{"formula": "InPt on amorphous HfSiO4 with 7 O/nm² between them", "xc": "ML-r²SCAN", "remark": "a learned potential made the glass; this method failed a lab check", "effective work function (EWF) [eV]": 5.48}
{"formula": "AgNdSe2", "sg": "P63mc", "xc": "ML-r²SCAN", "bulk elastic modulus [GPa]": 57}
{"formula": "TiCdS₃", "sg": "Pnma", "case": "for T = 300 K", "xc": "ML-r²SCAN+rVV10", "phonon thermal conductivity of the isotopically pure crystal [W/m-K]": 1.70}
{"formula": "Sr₂CuO₂Br", "sg": "R3̄m", "case": "for T = 300 K", "xc": "ML-r²SCAN", "phonon thermal conductivity of the isotopically pure crystal [W/m-K]": 5.5}
{"formula": "Pnma GdGaO3(001) on Pm-3m TiTc(100), fit 4", "xc": "ML-r²SCAN+rVV10", "remark": "this method failed a lab check", "work of separation [J/m^2]": 3.00}
{"formula": "Co₂BAl", "sg": "Pmmm", "xc": "ML-r²SCAN", "remark": "without LO-TO splitting", "highest Γ-point phonon frequency [cm-1]": 652}
{"formula": "largely disordered La₃Ru/a-HfSiO₄ gate stack", "xc": "ML-r²SCAN", "remark": "a learned potential made the glass", "work of adhesion W_ad for rigid separation [J/m^2]": 3.04}
{"formula": "cubic AgCl(100)/tetragonal CuBSe₂(101) heterojunction, lattice match 2", "xc": "ML-r²SCAN+rVV10 with HSE06 band edges", "valence-band edge of AgCl above that of CuBSe₂ [eV]": -1.05}
{"formula": "hexagonal YCu₅(101̄0) on rhombohedral MgCN₂(112̄0)", "xc": "ML-r²SCAN+rVV10 with HSE06 band edges", "remark": "this method failed a lab check", "electron Schottky barrier [eV]": 1.91}
{"formula": "hexagonal Re(101̄0) on γ-Li₃PO₄(101), lattice match 2", "xc": "ML-r²SCAN+rVV10 with HSE06 band edges", "remark": "this method failed a lab check", "electron Schottky barrier [eV]": 3.37}
{"formula": "amorphous As55S45", "xc": "ML-r²SCAN+D3", "remark": "a learned potential made the glass", "estimated E_g excluding tail states [eV]": 1.82}
{"formula": "NbCoSb", "sg": "Pnma", "xc": "ML-r²SCAN", "resistivity ρ at 300 K [μΩ cm]": 103}
{"formula": "ThPb3", "sg": "Pm-3m", "case": "neutral Th vacancy, Th-rich", "xc": "ML-r²SCAN", "E_form [eV]": 1.40}
{"formula": "interface of β-AlGaO₃ with β-Al₀.₂₅In₀.₂₅Ga₁.₅O₃ grown on β-Al₀.₇₅Ga₁.₂₅O₃(001)", "xc": "an ML model of a dielectric-dependent hybrid + SOC", "remark": "this method failed a lab check", "conduction-band edge of β-Al₀.₂₅In₀.₂₅Ga₁.₅O₃ above that of β-AlGaO₃ [eV]": -1.00}
{"formula": "Li₄Ti₃S₈", "sg": "R3̄m", "xc": "ML-r²SCAN+rVV10", "remark": "without LO-TO splitting", "highest Γ-point phonon frequency [cm-1]": 402}
{"formula": "La₂Zn₆Ir₃", "sg": "P6̄2m", "case": "neutral zinc vacancy, Zn-rich conditions", "xc": "ML-r²SCAN", "E_form [eV]": 1.08}
{"formula": "CuAu(101) on top of HfO₂(100) (polar orthorhombic hafnia type)", "xc": "ML-r²SCAN+rVV10 with HSE06 band edges", "electron Schottky barrier [eV]": 2.03}
{"formula": "CaAu₄Ge₂", "sg": "P4₂/mnm", "case": "(110) surface plane", "xc": "ML-r²SCAN", "E_vac − E_F [eV]": 4.33}
{"formula": "HgPb₇Se₈", "sg": "I4/mcm", "xc": "ML-r²SCAN+rVV10", "directionally averaged lattice thermal conductivity κ_l at 300 K for a monoisotopic composition (Peierls–Boltzmann equation, r2SCAN) [W/m-K]": 0.79}
{"formula": "Ge₂MoO₆", "sg": "Pbcn", "xc": "ML-r²SCAN", "G-modulus [GPa]": 130}
{"formula": "amorphous Zr51Hf31Si18 oxide", "xc": "ML-r²SCAN", "remark": "a learned potential made the glass", "ε(0)": 17.7}
{"formula": "O₃GaN₂", "sg": "P6₃/mmc", "xc": "ML-r²SCAN", "remark": "without LO-TO splitting", "highest Γ-point phonon frequency [cm-1]": 1783}
{"formula": "a-CoMnB (atomic ratio Co:Mn:B = 45:10:45)", "xc": "ML-r²SCAN", "remark": "a learned potential made the glass", "E_form [eV atom⁻¹]": -0.05}
{"formula": "a-Ti–Ca–O (30.3 at.% Ti, 4.5 at.% Ca and 65.2 at.% O)", "xc": "ML-r²SCAN+rVV10", "remark": "a learned potential made the glass", "material density [g/cm3]": 3.82}
{"formula": "Cs₄MnMoAs₄Se₆O₆", "sg": "I4̄", "case": "oxygen vacancy migration, ion charge: -2, path: the easiest", "xc": "ML-r²SCAN+U on a learned potential's paths", "barrier height for migration [eV]": 0.73}
{"formula": "a-GeP (atomic ratio Ge:P = 35:65)", "xc": "ML-r²SCAN with HSE06's shift", "remark": "a learned potential made the glass; this method failed a lab check", "estimated band gap energy by the Tauc method [eV]": 1.12}
{"formula": "palladium", "case": "dilute Ge solute", "xc": "ML-r²SCAN", "enthalpy of dissolution of the solute from its elemental form [eV]": -1.45}
{"formula": "MgHfBi", "sg": "P4/nmm", "xc": "ML-r²SCAN+rVV10, quasi-harmonic to first order", "r²SCAN orientation-averaged coefficient of linear thermal expansion at 300 K [10⁻⁶/K]": 12.1}
{"formula": "amorphous Sn24Ag23Te53", "xc": "ML-r²SCAN", "remark": "a learned potential made the glass", "ε(0)": 32.3}
{"formula": "MgCd₃Ge₄N₈", "sg": "Cc", "xc": "ML-HSEsol", "low-frequency dielectric constant": 10.3}
{"formula": "bowieite (dirhodium trisulfide)", "xc": "ML-r²SCAN", "orientation-averaged linear expansion coefficient α(300 K) [10⁻⁶/K]": 7.0}
{"formula": "a-SiTeSe (atomic ratio Si:Te:Se = 34:6:60)", "xc": "ML-r²SCAN+rVV10", "remark": "a learned potential made the glass", "E_form [eV atom⁻¹]": -0.35}